Estimated by a model fitted to DFT

- Pna21 CdP2(100) on P42/mnm GeO2(100): estimated r2SCAN+rVV10 work of separation 0.41 J/m²
- Ti8C5(0001) deposited on YIr2(111): estimated r2SCAN+rVV10 work of separation 4.09 J/m²
- B13C2(01-12) deposited on NbIr3(110): estimated r2SCAN+rVV10 work of separation 4.58 J/m²
- Ge2Sb2Te5(0001) deposited on SnO2(101): estimated r2SCAN+rVV10 work of separation 0.47 J/m²